Estimates for ideal, clean interfaces

[surrogate r²SCAN+rVV10] orthorhombic Ni3B(001) grown on tetragonal Nb5Si3(100): work of separation = 4.8 J/m²
[surrogate r²SCAN+rVV10] hexagonal Ta5N6(0001) grown on InSe(0001) (P6_3/mmc) (remark: this method failed a lab check: work of separation): work of separation = 1.4 J/m²
[surrogate r²SCAN+rVV10] film of Cd(0001) on WO2(111) (remark: this method has passed no lab check, and failed one on pairs that react): work of separation = 1 J/m²
[surrogate r²SCAN+rVV10] P63/mmc VP(10-10) on Pnma CoB(110): work of separation = 3.9 J/m²
[surrogate r²SCAN+rVV10] hexagonal BeO(10-10) grown on tetragonal MgF2(110): work of separation = 0.6 J/m²
[surrogate r²SCAN+rVV10] orthorhombic Bi2TeO6(010) grown on orthorhombic Bi2SiO5(110): work of separation = 0.7 J/m²
[surrogate r²SCAN+rVV10] monoclinic Sr2Ru3O10(10-1) grown on orthorhombic perovskite BaTiO3(010) (remark: this method failed a lab check: work of separation): work of separation = 1.7 J/m²
[surrogate r²SCAN+rVV10] Zr(0001) on MoSi-ended Mo3Si(001) (A15 structure) (remark: this method has passed no lab check, and failed one on pairs that react): work of separation = 4 J/m²
[surrogate r²SCAN+rVV10] cubic CdTe(110) grown on cubic Rb2Se(110): work of separation = 0.5 J/m²
[surrogate r²SCAN+rVV10] R32 Ni3S2(21-31) on F-43m AgI(111)A (remark: this method failed a lab check: work of separation): work of separation = 0.4 J/m²
[surrogate r²SCAN+rVV10] body-centered cubic W(100) grown on tetragonal Cr5B3(101): work of separation = 6.1 J/m²
[surrogate r²SCAN+rVV10] hexagonal Ti(10-11) grown on orthorhombic InOF(100) (remark: this method failed a lab check: work of separation): work of separation = 4.3 J/m²
[surrogate r²SCAN+rVV10] P6222 TaGe2(10-10) on R-3m KLuS2(10-14) (remark: this method failed a lab check: work of separation): work of separation = 1 J/m²
[surrogate r²SCAN+rVV10] P42/mnm MnF2(100) on Fm-3m AgCl(110): work of separation = 0.4 J/m²
[surrogate r²SCAN+rVV10] body-centered cubic Nb(110) grown on tetragonal Ba2Nb5O9(001): work of separation = 2.2 J/m²
[surrogate r²SCAN+rVV10] I4/m Ti5Te4(110) on Fm-3m Au(100): work of separation = 1.5 J/m²
[surrogate r²SCAN+rVV10] film of RuAl(110) on ThO2(110) (remark: this method failed a lab check: a work of adhesion's change between two substrates): work of separation = 1.3 J/m²
[surrogate r²SCAN+rVV10] cubic Fe(110) grown on cubic LaMg2(100): work of separation = 2.8 J/m²
[surrogate r²SCAN+rVV10] hexagonal YSi2(10-11) grown on WC-type ZrTe(10-11): work of separation = 1.9 J/m²
[surrogate r²SCAN+rVV10] P-3m1 Zr5Te6(10-10) on Pnma MoGe2(001): work of separation = 2.2 J/m²
[surrogate r²SCAN+rVV10] Y(0001) on RuB2(110) (ruthenium diboride structure) (remark: this method has passed no lab check, and failed one on pairs that react): work of separation = 3.8 J/m²
[surrogate r²SCAN+rVV10] P-4m2 AlGaAs2(100) [zincblende (110)] on Immm Na2PtO2(010): work of separation = 0.8 J/m²
[surrogate r²SCAN+rVV10] hexagonal Be(0001) grown on trigonal Ti3O(0001): work of separation = 4.2 J/m²
[surrogate r²SCAN+rVV10] fcc Cu(100) grown on scheelite-type CaZnF4(112) (remark: this method failed a lab check: work of separation): work of separation = 0.8 J/m²